Nb8MoAsW5 (Pm); ML-DFT (r2SCAN); compression modulus 227 GPa
tetragonal Zn₂CoIr₁₂W (I4/mmm); ML-DFT (r2SCAN); compression modulus 311 GPa
orthorhombic Ca₂HfO₄ (Pnma), migration of the calcium vacancy, ion charge: 2, path: the easiest; ML-HSE06 on a learned potential's paths; migration barrier 0.88 eV
monoclinic La₂PtBi (C2/m); ML-r2SCAN+rVV10; E_f -1.18 eV per atom